Properties predicted by machine learning for materials that may not exist:

Within ML-HSE, MoWTaTlSe₆ [P6̄, no. 174] is found to have an electronic permittivity of 11.1. Sr₃PoO₆ [P2₁/c, no. 14] was studied in ML-r²SCAN, where its electronic permittivity by r2SCAN equals 3.88.